{"formula": "intermetallic Ba2TbVSn6", "sg": "C2/m", "xc": "ML-r²SCAN+U", "constant-volume specific heat capacity at 298 K [J g⁻¹ K⁻¹]": 0.202}
{"formula": "H1 In1 O2", "sg": "Pnma", "xc": "ML-r2SCAN", "constant-volume specific heat capacity at 298 K [J g⁻¹ K⁻¹]": 0.427}